Output of a DFT surrogate for known or invented materials.

Calculations on orthorhombic As2BaSb2SrTe3Zn (Cmc21, No. 36) with ML-r2SCAN+rVV10 and r2SCAN yield a highest longitudinal piezoelectric constant e of 0.64 C m⁻².
With ML-r2SCAN+rVV10 and r2SCAN, we obtain for tetragonal InO2Sc3Se3Te (I41md, No. 109) a highest longitudinal piezoelectric constant e of 0.58 C m⁻².
Calculations on tetragonal ordered MgTe0.5Se0.5 (I-42d, No. 122) with ML-r2SCAN yield a highest longitudinal piezoelectric constant e of 0.23 C m⁻².
Calculations on orthorhombic Ba3CrO6 (Cmc21, No. 36) with ML-r2SCAN yield a highest longitudinal piezoelectric constant e of 0.12 C m⁻².
With ML-r2SCAN+rVV10 and r2SCAN, we obtain for rhombohedral Cd2PoSe (R3m, No. 160) a highest longitudinal piezoelectric constant e of 0.15 C m⁻².
Calculations on monoclinic CaF16Mg4Zn3 (Cm, No. 8) with ML-r2SCAN yield a highest longitudinal piezoelectric constant e of 0.26 C m⁻².
With ML-r2SCAN+rVV10 and r2SCAN, we obtain for BaRaMgAsP (Cmc21) a highest longitudinal piezoelectric constant e of 0.52 C m⁻².
Calculations on BaTiSi3Te9 (P21212) with ML-r2SCAN yield a highest longitudinal piezoelectric constant e of 0.06 C m⁻².
With ML-r2SCAN, we obtain for Ag3SiF7 (Cm) a highest longitudinal piezoelectric constant e of 0.80 C m⁻².
Calculations on ZnSrMgAsN (Cmc21) with ML-r2SCAN+rVV10 and r2SCAN yield a highest longitudinal piezoelectric constant e of 1.05 C m⁻².
Calculations on monoclinic ordered Rb0.25Na1.75AgSb (P21, No. 4) with ML-r2SCAN yield a highest longitudinal piezoelectric constant e of 0.08 C m⁻².
With ML-r2SCAN, we obtain for Ca2MgSi2O7 (P-421m) a highest longitudinal piezoelectric constant e of 0.08 C m⁻².
With ML-r2SCAN+rVV10 and r2SCAN, we obtain for orthorhombic AsBaSbSrZn (Cmc21, No. 36) a highest longitudinal piezoelectric constant e of 0.41 C m⁻².
Calculations on monoclinic AuI4NaO12 (C2, No. 5) with ML-r2SCAN yield a highest longitudinal piezoelectric constant e of 0.81 C m⁻².
Calculations on tetragonal CuFeSe4Zn2 (I-42m, No. 121) with ML-r2SCAN yield a highest longitudinal piezoelectric constant e of 0.02 C m⁻².
Calculations on monoclinic Al2MgS2Te2 (C2, No. 5) with ML-r2SCAN+rVV10 and r2SCAN yield a highest longitudinal piezoelectric constant e of 0.23 C m⁻².